Surrogate-model predictions

Calculations on the F_Si-S_Ge complex in SiGe, ordered as zinc blende (the real alloy is random) with ML-HSE06 yield a binding energy (positive if they attract) (F_Si(-1) + S_Ge(+1) → F_Si–S_Ge(0)) of 2.44 eV.
Calculations on the nearest-neighbour pair of interstitial H and Fe on the Sn sublattice in rutile SnO2 [P42/mnm] with ML-estimated HSE06 yield a complex binding energy, Fe_Sn(0) + H_i(+1) → Fe_Sn–H_i(+1) of 0.23 eV.
Calculations on one La atom in place of a host Mg atom in the first coordination shell of one S atom in place of a host O atom in B1 MgO with ML-estimated HSE06 yield a binding energy of the +2 complex of -0.25 eV.
Calculations on diffusing Nb interstitials, q = +2 in zinc-blende CdTe with surrogate r2SCAN yield a hopping barrier for long-range diffusion of 1.2 eV.
Calculations on substitutional S on the As site adjacent to a single Co interstitial in zinc-blende GaAs [F-43m] with estimated HSE06 yield a binding energy (positive if they attract) (between neutral defects) of 0.02 eV.
Calculations on the Fe_Al-V_Al pair in θ-Al2O3 with ML-HSE06 (remark: shallow levels aren't counted) yield a -3/-4 thermodynamic level (from VBM) of 5.41 eV.
Calculations on interstitial Cl and the O_i defect side by side in 4H-SiC with ML-HSE06 yield a pair binding energy (Cl_i(-1) + O_i(0) → Cl_i–O_i(-1)) of 1.75 eV.
Calculations on a nearest-neighbor pair of an extra, interstitial O atom and Li replacing a Hf atom in monoclinic HfO2 with ML-estimated HSE06 yield a binding energy, neutral complex from neutral partners of 1.75 eV.
Calculations on the Na_Ga-Fe_i pair in beta-Ga2O3 with ML-HSE06 yield a E_B (neutral) of 5.6 eV.
With ML-predicted HSE06, we obtain for a nearest-neighbor pair of an extra, interstitial chlorine atom and boron replacing a strontium atom in tetragonal SrTiO3 a binding energy (positive if they attract) (between neutral defects) of 1.56 eV.
Calculations on a nearest-neighbor pair of a germanium atom occupying a zirconium site and barium in place of one zirconium atom in monoclinic ZrO2 [P21/c] with ML-HSE06 yield a reaction energy gain for Ba_Zr(0) + Ge_Zr(0) → Ba_Zr–Ge_Zr(0) of 1.46 eV.
With estimated HSE06, we obtain for interstitial Ni beside Mn replacing an In atom in In0.5Ga0.5As, with In and Ga in alternate (001) planes (the real alloy is mostly random) a fixed-charge binding energy for Mn_In(0) + Ni_i(0) → Mn_In–Ni_i(0) of 0.61 eV.
With ML-estimated HSE06, we obtain for the P_In substitutional defect as a nearest neighbour of the Na_In substitutional defect in zinc-blende InP [F-43m] (remark: shallow levels aren't counted) a transition level above valence band (+1/0) of 0.05 eV.
With estimated HSE06, we obtain for the Mn interstitial directly beside the Fe_i defect in silicon (remark: shallow levels aren't counted) a E_C − ε(+1/0) of 0.12 eV.
With estimated DFT-r2SCAN, we obtain for interstitial vanadium diffusion in cuprite copper(I) oxide (q = +2) a migration barrier of 0.75 eV.
Calculations on P on S's site next to Sr on Mo's site in 2H-MoS2 with ML-predicted HSE06 yield an energy gain upon P_S(-1) + Sr_Mo(-1) → P_S–Sr_Mo(-2) of -0.07 eV.
Calculations on an extra O atom between lattice sites paired with the Ta-on-Zr substitution at nearest-neighbour distance in HfZrO4 [Pc] (an ordered alloy) with ML-HSE06 yield a Fermi-level-dependent binding energy at mid-gap of 0.43 eV.
With ML-estimated HSE06, we obtain for a Cr interstitial beside a Nb atom occupying a C site in diamond (C) (remark: shallow levels aren't counted) a thermodynamic +3/+2 level above the valence band of 0.62 eV.
Calculations on the -1 state of N in interstitial configuration in LiTaO3 (rhombohedral) with estimated HSE06 yield an activation energy for migration of 1.06 eV.
With ML-estimated HSE06, we obtain for S in place of one N atom next to substitutional Ta on the B sublattice in hexagonal BN (remark: shallow levels aren't counted) a transition level above valence band (+1/0) of 3.72 eV.
With ML-estimated HSE06, we obtain for the first-neighbour pair formed by the O vacancy and Sc on the Si sublattice in hafnon, HfSiO4 a binding energy (positive if they attract) (Sc_Si(-1) + v_O(-2) → Sc_Si–v_O(-3)) of -0.36 eV.
Calculations on the Fe-on-Ge substitution directly beside the Cr interstitial in alpha-quartz GeO2 [P3121] with ML-predicted HSE06 (remark: shallow levels aren't counted) yield a +1/0 ionization level above the VBM of 3.49 eV.
Calculations on the 1NN complex of a single Si atom replacing B with Re occupying one B site in cubic BAs with ML-HSE06 (remark: shallow levels aren't counted) yield a transition level above valence band (+2/+1) of 0.72 eV.
Calculations on the 0 state of vacancy-assisted Ti on Zn sites (with V_Zn) in zinc-blende ZnSe with ML-predicted r2SCAN yield a migration enthalpy of 1.55 eV.